Properties predicted by machine learning for possibly hypothetical materials (not calculations).

| Compound | Symmetry | Theory | Shear modulus [GPa] |
|---|---|---|---|
| Li₂TlW₂Mo₂O₁₂ | P4̄m2 | ML-r2SCAN meta-GGA | 114 |
| Cr2CuAg13F29 | R-3 | ML-r2SCAN meta-GGA | 13.9 |
| Ba₁₅Dy₂Ga₃H₄I₁₃ | P3̄m1 | ML-r2SCAN+rVV10 | 13.2 |
| ordered YTe₀.₂Se₀.₈ | I4/m | ML-r2SCAN+rVV10 | 34.1 |